Estimates, from a fitted model

Columns: ML-estimated static dielectric constant; ML-estimated formation enthalpy [eV per atom]; ML-estimated incompressibility [GPa]
EuLu$_{2}$V$_{7}$O$_{22}$, 11.1 -2.79 80
SCu$_{3}$O$_{6}$, 8.6 -1.12 66
Yb9ErS2O19, 13.4 -3.30 140
Sr$_{4}$MnZn$_{2}$Si$_{4}$O$_{15}$, 8.9 -3.03 100
ZnGeO$_{3}$, 13.2 -1.94 200
FePb$_{6}$NO$_{10}$, 29.1 -1.14 54
PbSn0.44Ti0.56O3, 760 -2.11 110
K$_{12}$Pm$_{2}$Ir$_{3}$O$_{15}$, 10.1 -1.84 50
Fe$_{0.5}$Y$_{0.5}$AsO$_{4}$, 11.2 -2.11 100
Sr$_{4}$GdAl$_{3}$O$_{10}$, 12.3 -3.43 110
MnNiSe$_{2}$O$_{6}$, 8.8 -1.27 67
BaSi(PtO$_{3}$)$_{3}$, 9.4 -1.55 110
Tl2Sr(WO4)2, 14.7 -2.15 45
RbEuTiO$_{4}$, 16.6 -3.18 90
Hf$_{0.6}$Ti$_{0.4}$PbO$_{3}$, 277 -2.64 100
Te$_{3}$MoO$_{8}$, 29.0 -1.34 46